Machine-learning estimates, not calculations

ML-estimated r²SCAN+rVV10 gives Pm-3n Nb3Pt(110) on P2/c ScTaO4(010) (remark: this method failed a lab check: work of separation) a work of separation of 1.9 J/m².

ML-estimated r²SCAN+rVV10 predicts that Fm-3m Co2MnSi(110) on R-3m KDyS2(10-14) (remark: this method failed a lab check: work of separation) has a work of separation of 1.23 J/m².

ML-estimated r²SCAN+rVV10 gives hexagonal TiB$_2$ (10-12) on top of tetragonal Ba$_2$ZnN$_2$ (101) (remark: this method failed a lab check: work of separation) a work of separation of 2.41 J/m².

ML-estimated r²SCAN+rVV10 predicts that cubic SrHg (110) on top of cubic K$_2$SiF$_6$ (111) (remark: this method failed a lab check: work of separation) has a work of separation of 0.29 J/m².